Output of a DFT surrogate for known or invented materials:

With ML-r²SCAN+U, we obtain for Ca$_{5}$Ta$_{3}$O$_{12}$Cl (P6$_{3}$) a DOS-weighted average phonon frequency ω$_{av}$ of 329 cm⁻¹. Calculations on CaGeN$_{2}$ (Pbca) with ML-r2SCAN meta-GGA yield a DOS-weighted average phonon frequency ω$_{av}$ of 373 cm⁻¹. With ML-r2SCAN meta-GGA, we obtain for Si$_{3}$O$_{4}$ (P4$_{2}$/mbc) a DOS-weighted average phonon frequency ω$_{av}$ of 493 cm⁻¹. Calculations on PbZnCo2F8 (Cmmm) with ML-r²SCAN+U yield a DOS-weighted average phonon frequency ω$_{av}$ of 231 cm⁻¹. With ML-r2SCAN meta-GGA, we obtain for BaSrCa$_{2}$Ge$_{2}$ (Pnma) a DOS-weighted average phonon frequency ω$_{av}$ of 117 cm⁻¹. With ML-r2SCAN meta-GGA, we obtain for Ag$_{3}$PdIn$_{3}$O$_{8}$ (C2/m) a DOS-weighted average phonon frequency ω$_{av}$ of 307 cm⁻¹. With ML-r²SCAN+U, we obtain for La$_{2}$Co(SO$_{4}$)$_{2}$(TeO$_{3}$)$_{2}$ (P-1) a DOS-weighted average phonon frequency ω$_{av}$ of 415 cm⁻¹. With ML-r2SCAN meta-GGA, we obtain for RuZn$_{2}$H$_{6}$ (R-3) a DOS-weighted average phonon frequency ω$_{av}$ of 816 cm⁻¹. With ML-r²SCAN+rVV10, we obtain for C$_{2}$H$_{3}$CsS$_{3}$ (P2$_{1}$/c) a DOS-weighted average phonon frequency ω$_{av}$ of 762 cm⁻¹. Calculations on TaOCl (Pmmn) with ML-r²SCAN+U+rVV10 yield a DOS-weighted average phonon frequency ω$_{av}$ of 283 cm⁻¹. With ML-r2SCAN meta-GGA, we obtain for Am$_{2}$Ti$_{4}$O$_{11}$ (C2/c) a DOS-weighted average phonon frequency ω$_{av}$ of 358 cm⁻¹. Calculations on FeNbMoO6 (P42nm) with ML-r²SCAN+U yield a DOS-weighted average phonon frequency ω$_{av}$ of 359 cm⁻¹. With ML-r2SCAN meta-GGA, we obtain for Sr$_{2}$BiVO$_{6}$ (Cmc2$_{1}$) a DOS-weighted average phonon frequency ω$_{av}$ of 319 cm⁻¹. With ML-r2SCAN meta-GGA, we obtain for LaIr$_{3}$Ge$_{2}$ (P6/mmm) a DOS-weighted average phonon frequency ω$_{av}$ of 140 cm⁻¹. Calculations on NdZn$_{2}$Cr$_{19}$O$_{52}$ (P1) with ML-r²SCAN+U yield a DOS-weighted average phonon frequency ω$_{av}$ of 421 cm⁻¹. Calculations on CrSiF$_{6}$ (P-1) with ML-r²SCAN+U yield a DOS-weighted average phonon frequency ω$_{av}$ of 369 cm⁻¹. Calculations on VAs$_{2}$O$_{7}$ (Fdd2) with ML-r²SCAN+U yield a DOS-weighted average phonon frequency ω$_{av}$ of 431 cm⁻¹. Calculations on Zn2SiO4 (Fddd) with ML-r2SCAN meta-GGA yield a DOS-weighted average phonon frequency ω$_{av}$ of 419 cm⁻¹. Calculations on CaAgAs (P63/mmc) with ML-r2SCAN meta-GGA yield a DOS-weighted average phonon frequency ω$_{av}$ of 125 cm⁻¹. With ML-r2SCAN meta-GGA, we obtain for Sr6Ag5N6F5 (Cm) a DOS-weighted average phonon frequency ω$_{av}$ of 242 cm⁻¹. Calculations on Mn(TeO3)2 (P21/c) with ML-r²SCAN+U yield a DOS-weighted average phonon frequency ω$_{av}$ of 377 cm⁻¹. Calculations on MgIn$_{2}$Te$_{4}$ (I-4) with ML-r²SCAN+rVV10 yield a DOS-weighted average phonon frequency ω$_{av}$ of 121 cm⁻¹. With ML-r2SCAN meta-GGA, we obtain for Ti8N5 (R-3m) a DOS-weighted average phonon frequency ω$_{av}$ of 375 cm⁻¹. With ML-r2SCAN meta-GGA, we obtain for CuSrIn$_{4}$S$_{8}$ (F-43m) a DOS-weighted average phonon frequency ω$_{av}$ of 178 cm⁻¹. With ML-r2SCAN meta-GGA, we obtain for Zr$_{2}$TaB$_{6}$ (P6/mmm) a DOS-weighted average phonon frequency ω$_{av}$ of 478 cm⁻¹. Calculations on Cs$_{3}$SbTe$_{3}$ (P2$_{1}$3) with ML-r²SCAN+rVV10 yield a DOS-weighted average phonon frequency ω$_{av}$ of 70.4 cm⁻¹. With ML-r²SCAN+U, we obtain for K$_{2}$BaNi(NO$_{2}$)$_{6}$ (Fm-3) a DOS-weighted average phonon frequency ω$_{av}$ of 467 cm⁻¹. Calculations on ScTlH$_{32}$C$_{23}$O$_{8}$ (R-3m) with ML-r2SCAN meta-GGA yield a DOS-weighted average phonon frequency ω$_{av}$ of 1122 cm⁻¹. With ML-r2SCAN meta-GGA, we obtain for KYO$_{2}$ (R-3m) a DOS-weighted average phonon frequency ω$_{av}$ of 265 cm⁻¹. Calculations on BaCa4O5 (R-3m) with ML-r2SCAN meta-GGA yield a DOS-weighted average phonon frequency ω$_{av}$ of 258 cm⁻¹. With ML-r2SCAN meta-GGA, we obtain for Na2La6Ta2O15 (Pccn) a DOS-weighted average phonon frequency ω$_{av}$ of 296 cm⁻¹. With ML-r2SCAN meta-GGA, we obtain for KRbGeF$_{6}$ (I-42m) a DOS-weighted average phonon frequency ω$_{av}$ of 262 cm⁻¹.